Task: estimate the ML-DD-RSH-CAM result for a Te_Mg center in Mg4TeSe3 in P-43m (remark: further charges may be stable).
Answer: transition level above valence band (+1/0) 1.46 eV

Task: estimate the ML-r²SCAN on a learned potential's paths result for Pt migration by the vacancy mechanism in La6Co3Ni2Pt in P-3m1 (path: the easiest).
Answer: migration barrier 1.78 eV